# Properties predicted by machine learning for possibly hypothetical materials

Within ML-HSE06, orthorhombic Na4Sr3P4 (Immm) is found to have a ΔH_f of -0.81 eV/atom.